These calculated values have been blurred a little, so none is exact

1. polar orthorhombic HfO2 (Pca21), Sr occupying one Hf site in the first coordination shell of Y substituting for Hf: approximate HSE06 (remark: the host may rearrange around Sr_Hf–Y_Hf(+1)) +1/0 thermodynamic level (from VBM) 0.92 eV
2. Hf0.5Zr0.5O2 in hafnia's polar orthorhombic form, with Hf and Zr in alternate (001) planes, complex of C on the O site and Sr on the Hf site: approximate HSE06 (remark: the host may rearrange around C_O–Sr_Hf(+2)) transition level above valence band (+2/0) 3.17 eV
3. monoclinic ZrO2, substitutional Ta on the Zr sublattice next to a missing Zr atom: approximate HSE06 (remark: the host may rearrange around Ta_Zr–v_Zr(0)) 0/-3 level, VBM-referenced 1.55 eV